Surrogate-model predictions for real and hypothetical materials (not simulated directly):

Compound  Space group  Case  Theory  Result
Ga3H2AuBr9Cl3  Cmcm  -  ML-r²SCAN+rVV10  distance to the next valence band 0.004 eV
RuCeSr2O6  Fm-3m  -  ML-r2SCAN  interband ε2 (1 eV) 0.408
Al3RuGe2  Pbcn  -  ML-r2SCAN  density 5.51 g/cm³
La2LuO4Br  P4/mmm  -  ML-r2SCAN  electron polaron binding 141 meV
W2Ir2Pd  C2/c  -  ML-r2SCAN  rms Fermi velocity 3.39 ×10⁵ m/s
YMo3(PO4)(SO4)(OH)6  R3m  -  ML-r²SCAN+U and HSE06  largest harvesting figure 1.24 GPa
BiBAs2Se2O4  P1  -  ML-r²SCAN+rVV10  distance to the next conduction band 0.60 eV
Cd3Te2IBr  C2/m  -  ML-r²SCAN+rVV10  distance to the next valence band 0.088 eV
BaMoF6  P-1  (1-10) surface  ML-r²SCAN+U  filled surface states above valence top 0.340 eV
Fe3BeSi2  P4/mmm  -  ML-r2SCAN  universal anisotropy index 0.112
Ba2AuIn2  C2/m  -  ML-r2SCAN  reflectance (550 nm) 48.2 %
W3SeO12 (01-1) surface  P1  from the bulk band edges  ML-HSE06  electron affinity 6.89 eV
V2Ba2S7  P-1  -  ML-r2SCAN  Debye temperature of the mean phonon frequency 399 K
AuCs4I3  Im-3m  -  ML-r²SCAN+rVV10 and r²SCAN  mean longitudinal polar phonon 12.0 meV
Al2PI3  I-42d  T/K = 300  ML-r²SCAN+rVV10  lattice thermal conductivity 1.48 W/(m K)
RuAlNbHf  P-6m2  -  ML-r2SCAN  bulk over shear modulus 2.58
Ba2PH  P21/c  -  ML-r²SCAN+rVV10  hole density of states mass 2.51 m_e
ScSrSi4N7  P6_3mc  -  ML-r2SCAN  cohesive energy with spin-orbit coupling 5.95 eV/atom
CuPd4Sr2Si3  Pnma  -  ML-r2SCAN  lowest plasmon 13.6 eV
Cs2FrBiCl6  R3  -  ML-r²SCAN shifted to the HSE06 gap + SOC  refractive index at 589 nm (across c) 1.81
CoGePSe  Pmn2_1  -  ML-r2SCAN  cohesive energy 3.89 eV/atom
CrAgTl2F6  I4/mmm  -  ML-r2SCAN  hole mass (in the ab plane) 4.2 m_e
AgCuInMg3La2  P4/n  -  ML-r2SCAN  Poisson ratio 0.315
Cr2AlMgNaS3O17  R3c  -  ML-r²SCAN+U  magnetisation 0.178 T
LiRaPO4  P61  -  ML-r2SCAN  vibrational free energy (50 K) 80.5 meV/atom
BiAg4Au3Ba2  P-4m2  -  ML-r2SCAN  volume 25.2 Å³ per atom
AlNi2Dy6  Immm  -  ML-r2SCAN  elastic constant (C13) 44 GPa
MgRbCsF4  I4mm  -  ML-r²SCAN shifted to the HSE06 gap  Abbe number 93
Ga4InCuS8  P-42m  -  ML-r²SCAN+rVV10  electron mass (in the ab plane) 0.232 m_e
GaMn5Mg4  P4/mmm  -  ML-r2SCAN  interband ε2 (5 eV) 5.52
Rh6VY  P4/mmm  -  ML-r2SCAN  unscreened plasma energy of free electrons 5.00 eV
LaNi4P12  Im-3  -  ML-r2SCAN  formation energy with spin-orbit coupling -0.47 eV/atom